ML estimates for known or invented materials (not first-principles results).

[ML-r2SCAN+rVV10] CdF2 (110) (fluorite structure) covered by Cr (110) (remark: this method failed a lab check): W_adh (upper limit 2 × metal surface energy) = 2.01 J/m2
[ML-r2SCAN+SOC] CsRb2PdF5 (P4/mbm): band gap Eg including spin-orbit coupling (r2SCAN) = 2.74 eV
[ML-r2SCAN+SOC] C14H13N5O2Cr (P-1): SOC-induced spin-splitting parameter α (conduction band) = 0.0000 eV Å
[ML-HSE06 hybrid DFT] ordered Ba0.25Sr0.75O (R32): predicted energy gap including spin-orbit interaction = 4.15 eV
[ML-r2SCAN+SOC] C7H10ClNO4S (P-1): spin splitting of the conduction band = 0.0 meV
[ML-r2SCAN meta-GGA] Al4SbPd4Rh2 (Ibam): imaginary part of the dielectric function at 633 nm = 16.2
[ML-r2SCAN+SOC] CuH10C20N16 (Cmcm): band gap Eg including spin-orbit coupling (r2SCAN) = 1.74 eV
[ML-r2SCAN meta-GGA] DyMg2Pd (Cmcm): C12 = 51 GPa